| formula | symmetry | theory | lowest-energy plasmon [eV] |
|---|---|---|---|
| ScTiN | P3m1 | ML-r2SCAN meta-GGA | 13.5 |